Surrogate-model predictions for known or invented materials:

ML-r²SCAN gives monoclinic Ba3HfGeOsN (space group #11) a lowest plasmon of 10 eV.
ML-r²SCAN predicts that tetragonal CaVGe (space group #129) has a lowest plasmon of 15 eV.
ML-r²SCAN predicts that tetragonal YPt2Cu2 (space group #139) has a lowest plasmon of 11 eV.
ML-r²SCAN predicts that tetragonal BaIr2Ge2 (space group #139) has a lowest plasmon of 13 eV.
ML-r²SCAN predicts that SrPdP (space group P63/mmc) has a lowest plasmon of 2 eV.
ML-r²SCAN predicts that tetragonal V46PbBi (space group #123) has a lowest plasmon of 15 eV.
ML-r²SCAN gives LaIr2In3 (space group Cmcm) a lowest plasmon of 12 eV.
ML-r²SCAN gives monoclinic Zn3YZr2As6 (space group #12) a lowest plasmon of 17 eV.
ML-r²SCAN predicts that orthorhombic Sr3Au3W2 (space group #63) has a lowest plasmon of 10 eV.
ML-r²SCAN gives PrMgZn2 (space group Fm-3m) a lowest plasmon of 12 eV.
ML-r²SCAN gives rhombohedral Ca3Al9Cu4Si2C3 (space group #166) a lowest plasmon of 15 eV.
ML-r²SCAN predicts that Y2Pt4Zn2B (space group I4/mmm) has a lowest plasmon of 13 eV.
ML-r²SCAN predicts that Mn15Ni3Sn28 (space group P63mc) has a lowest plasmon of 15 eV.
ML-r²SCAN gives orthorhombic ScPt2Zn2Ga2 (space group #63) a lowest plasmon of 14 eV.
ML-r²SCAN predicts that orthorhombic Dy2Zr2Tl2Pd3Au (space group #59) has a lowest plasmon of 12 eV.
ML-r²SCAN predicts that SrSnSi (space group P63/mmc) has a lowest plasmon of 13 eV.
ML-r²SCAN predicts that CrH2 (space group I4/mmm) has a lowest plasmon of 10 eV.
ML-r²SCAN predicts that trigonal Zr31GaGe9Sb10 (space group #162) has a lowest plasmon of 18 eV.
ML-r²SCAN predicts that monoclinic BaRh2Si2 (space group #14) has a lowest plasmon of 13 eV.
ML-r²SCAN gives tetragonal Ca2Zn3Ga4Fe11Si2 (space group #115) a lowest plasmon of 16 eV.
ML-r2SCAN+rVV10 gives rhombohedral Mg9CoTe15 (space group #160) a lowest plasmon of 16 eV.
ML-r²SCAN predicts that tetragonal Y2Al3CuPd2 (space group #139) has a lowest plasmon of 14 eV.
ML-r²SCAN gives orthorhombic DyLaCu2Ge4 (space group #38) a lowest plasmon of 15 eV.
ML-r²SCAN predicts that tetragonal La2Ni3CuSn4 (space group #115) has a lowest plasmon of 13 eV.
ML-r²SCAN gives hexagonal YRh3Ag2 (space group #191) a lowest plasmon of 8 eV.
ML-r²SCAN predicts that tetragonal BaMgSn2 (space group #121) has a lowest plasmon of 11 eV.
ML-r²SCAN gives monoclinic TaCrAgRu (space group #12) a lowest plasmon of 12 eV.
ML-r²SCAN predicts that tetragonal Sr2YPt4Sn3 (space group #115) has a lowest plasmon of 13 eV.
ML-r²SCAN gives hexagonal Au3As (space group #187) a lowest plasmon of 11 eV.
ML-r²SCAN gives cubic YCu4Sn (space group #216) a lowest plasmon of 14 eV.
ML-r²SCAN gives hexagonal GdPtP (space group #194) a lowest plasmon of 16 eV.
ML-r²SCAN gives monoclinic Ni6RhMn5 (space group #10) a lowest plasmon of 12 eV.